Output of a DFT surrogate for known or invented materials

Q: What does ML-r2SCAN+rVV10 give for the MoSi-ended Mo3Si(001) (A15 structure)/Au(111) interface (remark: this method failed a lab check)?
A: The work of separation is 2.98 J/m2.